Task: estimate the ML-r2SCAN result for Al6Si2PPd3W (P2/m).
Answer: absorption of a small sphere in water (700 to 1350 nm) 6.2 μm²/μm³

Q: What does ML-r2SCAN+rVV10 give for Tl<sub>2</sub>SiGe<sub>2</sub>P<sub>6</sub> (#21) (at 300 K)?
A: The median lifetime (heat carriers) is 16 ps.

Q: What does ML-r2SCAN give for SrCu(SeS4)2 (P-1)?
A: The Young's modulus is 28 GPa.

Q: What does ML-r2SCAN give for Sc<sub>8</sub>Al<sub>8</sub>Cu<sub>3</sub>Pt (#198)?
A: The interband ε2 (1.5 eV) is 29.

Task: estimate the ML-r2SCAN+rVV10 result for W(110) on Ga2O3(11−20) (corundum structure) (remark: this method failed a lab check).
Answer: contact angle 107 degrees

Q: What does ML-HSE06 + SOC give for the In<sub>0.375</sub>Ga<sub>0.625</sub>As<sub>0.125</sub>Sb<sub>0.875</sub>/MgS<sub>0.5</sub>Se<sub>0.25</sub>Te<sub>0.25</sub> interface on GaSb(001)?
A: The estimated first layer's gap is 0.30 eV.

Q: What does ML-r2SCAN give for Ca<sub>3</sub>Pt<sub>2</sub>In<sub>7</sub> (#115)?
A: The wavelength (dip in reflectance) is 457 nm.

Task: estimate the ML-r2SCAN+rVV10 result for GaSiTe3 (P-31m).
Answer: zero point energy 27 meV/atom

Q: What does ML-r2SCAN give for K<sub>2</sub>As<sub>2</sub>Si<sub>3</sub>O<sub>10</sub> (#74)?
A: The vibrational free energy (600 K) is -35 meV/atom.

Task: estimate the ML-r2SCAN+rVV10 result for a-Ga<sub>14</sub>Sb<sub>25</sub>Se<sub>5</sub>Te<sub>56</sub> (remark: a learned potential made the glass).
Answer: mean coordination 3

Task: estimate the ML-r2SCAN+U shifted to the HSE06 gap result for TiCO<sub>3</sub> (#38).
Answer: onset of direct absorption at 10 per μm 3.2 eV

Q: What does ML-r2SCAN give for Ni<sub>2</sub>Rh<sub>5</sub>Pt<sub>2</sub> (#2)?
A: The states at Fermi level with spin-orbit coupling is 1.2 per eV per atom.